Surrogate-model predictions

zinc-blende aluminum arsenide, Sb–vacancy pair moving on the Al sublattice, charge state -1; estimated HSE06; migration barrier 2.25 eV
diamond-cubic germanium, interstitial Cr diffusion, charge state 0; ML-predicted HSE06; migration barrier 0.54 eV
rutile titania, P–vacancy pair moving on the O sublattice, charge state -1; ML-r2SCAN; migration barrier 2.52 eV
tetragonal zirconium dioxide, interstitial S diffusion, charge state -2; ML-r2SCAN; migration barrier 1.21 eV
rutile germania, interstitial C diffusion, charge state +2; surrogate HSE06; migration barrier 1.35 eV
zinc-blende ZnTe, interstitial Sn diffusion, charge state +1; estimated HSE06; migration barrier 0.81 eV
SiC (P63mc), N migration by the interstitial mechanism, 4H, charge +1; surrogate r2SCAN; migration barrier 2.46 eV
cuprite copper(I) oxide, interstitial Bi diffusion, charge state +5; surrogate HSE06; migration barrier 1.31 eV